Approximate values from a learned model for possibly hypothetical materials (not first-principles results).

With ML-r2SCAN+rVV10, we obtain for monoclinic Tl2CeLi2Se4 (space group No. 12) a hole effective mass mp* of 1.2 mₑ. With ML-r2SCAN+rVV10, we obtain for cubic Fr2KInCl6 (space group No. 225) a hole effective mass mp* of 3 mₑ.